{"compound": "As1 Pd4 Sc8 Se3", "space_group": "R-3m", "method": "ML-r2SCAN", "predicted band gap [eV]": 0.0}
{"compound": "magnesium tungsten molybdenum nitride MgWMoN4", "space_group": "R3m", "method": "ML-r2SCANh", "predicted band gap [eV]": 1.5}
{"compound": "Pa4IrCo intermetallic", "space_group": "C2/c", "method": "ML-r2SCAN", "predicted band gap [eV]": 0.0}
{"compound": "lanthanum rhodium silver silicide La3Rh2Ag2Si4", "space_group": "Immm", "method": "ML-r2SCAN", "predicted band gap [eV]": 0.0}